ML estimates for possibly hypothetical materials (not simulated directly)

| formula | method | remark | volumetric mass density [g/cm³] |
|---|---|---|---|
| amorphous Si-Ca-O-N (cation ratio Si:Ca = 89:11, N/(N+O) = 0.25) | ML-r2SCAN+rVV10 | a learned potential made the glass | 2.56 |
| amorphous ZnSnSiInOx (Zn:Sn:Si:In = 49:38:9:4) | ML-r2SCAN+rVV10 | a learned potential made the glass | 5.85 |
| amorphous ZrLaTaOx (Zr:La:Ta = 41:35:24) | ML-r2SCAN+rVV10 | a learned potential made the glass | 6.48 |
| amorphous B-Ti-Sr-O-N (cation ratio B:Ti:Sr = 73:21:6, N/(N+O) = 0.33) | ML-r2SCAN+rVV10 | a learned potential made the glass | 2.72 |
| amorphous Ge–As–Te (41 at.% Ge, 21 at.% As and 38 at.% Te) | ML-r2SCAN+rVV10 | a learned potential made the glass | 5.34 |
| amorphous Si–Sb–Te (36 at.% Si, 10 at.% Sb and 54 at.% Te) | ML-r2SCAN+rVV10 | a learned potential made the glass | 4.49 |
| amorphous BSiZnOx (B:Si:Zn = 48:44:8) | ML-r2SCAN+rVV10 | a learned potential made the glass | 2.21 |
| Ta–Ca–Fe–Ni glass (70 at.% Ta, 11 at.% Ca, 11 at.% Fe and 8 at.% Ni) | ML-DFT-r2SCAN | a learned potential made the glass | 12.78 |
| amorphous SiKNaOx (Si:K:Na = 64:28:8) | ML-r2SCAN+rVV10 | a learned potential made the glass | 2.26 |
| amorphous NbTiOx (Nb:Ti = 89:11) | ML-r2SCAN+rVV10 | a learned potential made the glass | 4.14 |
| amorphous Mg62P38 oxide | ML-r2SCAN+rVV10 | a learned potential made the glass | 2.94 |
| amorphous SiAlBNaOx (Si:Al:B:Na = 46:25:16:13) | ML-r2SCAN+rVV10 | a learned potential made the glass | 2.29 |